# Output of a DFT surrogate (not calculations)

crystal & symmetry & theory & interband part of Im ε(ω) at a photon energy of 5 eV \\
\hline
Ta$_6$InSb$_6$ & Immm, no. 71 & ML-r²SCAN & 14.6 \\
Zr$_6$NiAs$_2$ & P1, no. 1 & ML-r²SCAN & 10.3 \\
Pd$_9$Ni$_2$In & P4/mmm, no. 123 & ML-r²SCAN & 5.33 \\
SrNiAs$_2$ & Cmcm, no. 63 & ML-r²SCAN+rVV10 & 8.29 \\